About these data: all values are estimated by a machine-learned model of the named method and are neither calculated nor measured. Some random noise has been added.

Surrogate r2SCAN puts the interface segregation energy (lowest-energy interface site minus semiconductor bulk site) for interstitial Zr at an interface site in the Hf₄CuSi₄/Si(001) stack (remark: an idealized interface) at -2.74 eV.
The table lists the surrogate r2SCAN relaxed work of separation (cost per unit area of detaching the film, with the impurity on the more favourable face) for the Mo(110)-on-Mo-ended cubic perovskite-structured SrMoO₃(001) interface carrying S at an areal density of 12.7 nm^-2 (remark: not checked against measurements) as 1.0 J/m^2.
Checked the surrogate r2SCAN solute segregation energy (energy with the dopant at its preferred interface site less that with it in the semiconductor) for Be at a site normally held by Si where NbO meets Si(111) (remark: an idealized interface) and got -2.6 eV.
The surrogate HSE06 binding energy (positive if they attract) (between neutral defects) for a Hf substitutional next to a Be substitutional in cubic diamond (carbon) is 4.47 eV.
Evaluating the interfacial dopant segregation energy for an interface between YCu₂ and SiGe(001) containing one Zr atom in an interstitial position (remark: an idealized interface) with surrogate r2SCAN gives about -2.6 eV.
Based on surrogate r2SCAN+rVV10, the work of separation for the interface between Cu(111) and scheelite-structured HfGeO₄(001) containing 4.3 atoms of O per square nanometre (remark: this method failed a lab check: a work of adhesion's change between two substrates) is estimated at 1.30 J/m^2.
Checked the surrogate r2SCAN interfacial dopant segregation energy for O at an interstitial site at the interface that SiGe(001) forms with ScAl₃ (remark: an idealized interface) and got -2.1 eV.
In the surrogate r2SCAN description of S occupying one Ge site at the Ge(110) face beneath a layer of LaGe (relaxed from COD 7222537) (remark: an idealized interface), the bulk-to-interface transfer energy (dopant energy at the best interface site minus that in the semiconductor) is -4.06 eV.
Density functional theory with surrogate r2SCAN puts the dopant segregation energy (best interface site relative to the semiconductor interior, negative if the interface is preferred) for CoSi₂ on Ge(110) with an extra Ti atom between lattice sites at the interface (remark: an idealized interface) at -3.57 eV.
The surrogate r2SCAN+rVV10 prediction for the work of adhesion (energy per area to part the interface into relaxed surfaces, leaving the impurity where the energy is lower) of AgMg(110) on N-ended ε-Fe2N-structured Ta₂N(112̄1) with a sheet density of 2.9e14 F atoms per cm² between them (remark: this method has passed no lab check, and failed one on pairs that react) is 1.2 J/m^2.
Applied to a vacancy of Ga next to Ca on In's site in InGaZnO4 (P2/m, an ordered alloy), surrogate HSE06 gives the pair binding energy (neutral pair from neutral constituents, positive means attraction) as -0.5 eV.
The surrogate HSE06 prediction for the pair stabilization energy (energy saved by combining two neutral defects into a neutral complex) of a complex of one Ba atom in place of a host Mo atom and a single Cu atom replacing Mo at nearest-neighbour separation in 1L MoSe₂ is 1.43 eV.
For the binding energy of the complex (> 0 is attractive) for neutral pair from neutral constituents for a Sc interstitial complexed with a Zn interstitial in A-lanthanum oxide, the surrogate HSE06 value is 1.0 eV.
With exchange and correlation described by surrogate r2SCAN, the solute segregation energy (energy with the dopant at its preferred interface site less that with it in the semiconductor) for the W (bcc)/Ge(111) interface with Ta at an interstitial site (remark: an idealized interface) is about -4.0 eV.
[surrogate r2SCAN+rVV10] The relaxed separation work (lower of the values for leaving the impurity on the film or on the substrate) for C-ended tungsten carbide-structured WC(0001) covered first with an amount of H equivalent to 0.43 ML and then with Sr(111) (remark: this method has passed no lab check, and failed one on pairs that react) is about 2.9 J/m^2.
The entry for Se on a host lattice site at the junction of Zr₅Ge₃ (Mn5Si3 type) and Si(001) (remark: an idealized interface) records the surrogate r2SCAN segregation energy (negative when the best interface site is more stable than a site inside the semiconductor) as -2.89 eV.
The value we adopt for the surrogate HSE06 association energy (energy released on pairing) for neutral pair from neutral constituents of H_Ge-Ru_i in Ge is 2.34 eV.
